ML-r2SCAN+rVV10 gives a neutral vacancy on the tellurium sublattice (V_Te) in K₃NaPa₂Te₆ [C2/m] (Te-rich conditions) a formation energy E_f of 3.82 eV. ML-r²SCAN predicts that amorphous Ta49As31Ti10Y10 oxide (remark: a learned potential made the glass) has an E_form of -2.69 eV/atom. ML-HSE06 predicts that the (100) face of Ag₂GeTe₂Se [Cmc2₁] (from the bulk band edges) has an ionization potential of 5.23 eV. ML-r²SCAN gives ZrCo3Rh6F2 [C2/m] a predicted E_gap of 0.00 eV. ML-r2SCAN and r2SCAN+rVV10 gives SrCu₂SnSeS₃ [P1] an εs of 11.9. ML-r2SCAN with HSE06's shift predicts that amorphous Sb58Ba42 oxide (remark: a learned potential made the glass; this method failed a lab check) has a predicted Tauc band gap of 3.65 eV. ML-HSE06 + spin-orbit coupling predicts that the In₀.₆₂₅Ga₀.₃₇₅As₀.₅₆₂₅P₀.₄₃₇₅–Al₀.₅Ga₀.₅As₀.₃₁₂₅Sb₀.₆₈₇₅ heterointerface, strained to GaP₀.₆₂₅Sb₀.₃₇₅ (001) (remark: this method failed a lab check) has a valence band offset Ev(first layer) − Ev(second layer) of -0.66 eV. ML-r2SCAN with HSE06 band edges predicts that a NbPtSi contact on CdS(000-1) (remark: this method failed a lab check) has an n-type SBH of 0.49 eV. ML-r²SCAN predicts that non-crystalline (BaO)₀.₆₅(SiO₂)₀.₂₈(SrO)₀.₀₇ (remark: a learned potential made the glass) has a DC dielectric constant of 14.2. ML-DD-RSH-CAM gives a vacancy on the phosphorus sublattice (V_P) in BeSnAsP [I2₁2₁2₁] (remark: further charges may be stable) a (0/−) CTL above the VBM of 0.89 eV. ML-r²SCAN predicts that the (101) face of tetragonal hafnium dioxide has an ionization potential of 7.32 eV. ML-r2SCAN+rVV10 gives the InSe(0001) [P6₃/mmc]/rhombohedral KYS₂(0001) interface (remark: this method failed a lab check) a work of interfacial separation of 0.21 J m⁻². ML-r²SCAN predicts that Na₃RbTeO₅ [P-1] has an εs of 8.3. ML-r2SCAN+U and HSE06 predicts that Ca₃Cr₂Ti₃O₁₂ [Ia-3d] has an εs of 11.3. ML-r2SCAN+rVV10 gives I41md TaAs(001) on I4/mcm SrS2(100) (remark: this method failed a lab check) a work of interfacial separation of 2.84 J m⁻². ML-r2SCAN with HSE06 band edges gives a magnesium dopant on a cerium site (Mg_Ce) in BaCe(PO₄)₂ (barium cerium(IV) phosphate) [C2/c] (under the most favorable growth conditions for the defect) (remark: further charges may be stable) a formation energy for EF in the middle of the band gap of 2.83 eV. ML-r2SCAN+rVV10 gives the monolayer α-In₂Se₃ (tetrahedral In down)/Sb(0001) interface an unrelaxed work of adhesion of 0.22 J m⁻². ML-r2SCAN with hybrid band edges predicts that amorphous Si0.7La0.3O1.5 on GaN (remark: a learned potential made the glass; this method failed a lab check) has a conduction-band offset ΔEc (insulator minus the semiconductor) of 3.21 eV. ML-r²SCAN predicts that Ta4SbS [P4mm] (remark: without LO-TO splitting) has a maximum zone-center phonon frequency (no LO-TO splitting) of 305 1/cm. ML-HSE06 + spin-orbit coupling gives InAs0.5P0.5/In0.25Al0.75As0.25Sb0.75 on In0.77Ga0.23As(001) (remark: this method failed a lab check) a conduction band offset Ec(second layer) − Ec(first layer) of 1.03 eV. ML-r²SCAN gives Cs₄As₂O₇ [C2/c] a CBM effective mass of 0.46 m0. ML-r²SCAN predicts that amorphous SiO2/HfO2 with an oxide layer of 50% Ge and 50% Nb (remark: a learned potential made the glass; this method failed a lab check; the HfO2 is largely crystalline) has a ΔVT of -0.155 V. ML-r²SCAN predicts that a ScNi₂ contact on ZnS(110) has a specific interfacial energy of -0.21 J m⁻². ML-r2SCAN+rVV10 with HSE06 band edges predicts that monolayer antimonene on Zn(0001) (remark: this method failed a lab check) has an n-type SBH of 0.71 eV.